formula & functional & remark & result \\
\hline
KNbO3/Ba0.5Pb0.5HfO3 heterojunction on BiScO3(001) & an ML model of a dielectric-dependent hybrid+SOC & this method failed a lab check & valence band step from Ba0.5Pb0.5HfO3 to KNbO3 -0.42 eV \\
β-Al0.5In0.5GaO3/β-Al0.5In0.25Ga1.25O3 heterojunction on β-Al1.25Ga0.75O3(010) & an ML model of a dielectric-dependent hybrid+SOC & this method failed a lab check & valence band step from β-Al0.5In0.25Ga1.25O3 to β-Al0.5In0.5GaO3 0.15 eV \\
β-Al1.5Ga0.5O3/β-Ga2O3 heterojunction on β-Al0.25In0.25Ga1.5O3(010) & an ML model of a dielectric-dependent hybrid+SOC & this method failed a lab check & valence band step from β-Ga2O3 to β-Al1.5Ga0.5O3 -0.14 eV \\
Sr0.5Ca0.5SnO3/Sr0.5Pb0.5ZrO3 heterojunction on CaHfO3(001) & an ML model of a dielectric-dependent hybrid+SOC & this method failed a lab check & valence band step from Sr0.5Pb0.5ZrO3 to Sr0.5Ca0.5SnO3 -1.74 eV \\